Approximate values from a learned model for known or invented materials:

With ML-r²SCAN, we obtain for Na2O2 (P63/mmc) an electronic contribution to the dielectric constant from r2SCAN of 2.5.